{"compound": "SrCu4Zn2", "space_group": "I4/mmm", "method": "ML-PBEsol", "estimated band gap [eV]": 0.0}
{"compound": "Bi2ZnF8", "space_group": "C2/m", "method": "ML-r2SCAN+U+rVV10", "mean electron effective mass [m_e]": 1.1}
{"compound": "Zn2Sn3Ta2O13", "space_group": "P-1", "system": "(001) surface plane", "method": "ML-r2SCAN", "ionization energy [eV]": 7.0}
{"compound": "Rh2RuMoSe6", "space_group": "R-3m", "method": "ML-r2SCAN+rVV10", "estimated band gap [eV]": 0.0}